compound  space group  case  functional  remark  result
RbCrVI6  P312  -  ML-r²SCAN+U+rVV10  -  m_e* 5 m0
C2 Ta1 Zr1  R-3m  vacancy-mediated C self-diffusion, path: the easiest  ML-r²SCAN on a learned potential's paths  -  barrier height for migration 4.0 eV
cubic SnWO4  -  -  ML-r2SCAN  without LO-TO splitting  ω_max(Γ) 986 1/cm
Mo3Sb on amorphous ZrO2  -  -  ML-r2SCAN  a learned potential made the glass  work of separation with slabs frozen at the interface geometry 0.9 J m⁻²